Predictions of a model fitted to DFT for real and hypothetical materials (not calculations)

[ML-PBE0] La3BO6 (P2/c), Si on B's site (remark: further charges may be stable): donor level (1+/0) above E_v = 4.99 eV
[ML-hybrid DFT (HSE06)] AlB3O6 (I-4), Si on Al's site (remark: further charges may be stable): donor level (1+/0) above E_v = 6.32 eV
[ML-r2SCAN with HSE06 band edges] HoCuOSe (P4/nmm), antisite holmium on the copper sublattice (remark: further charges may be stable; 4f levels left out): donor level (1+/0) above E_v = 1.65 eV
[ML-hybrid DFT (HSE06)] Sn3N4 (Fd-3m), interstitial Sn (remark: further charges may be stable): donor level (1+/0) above E_v = 1.63 eV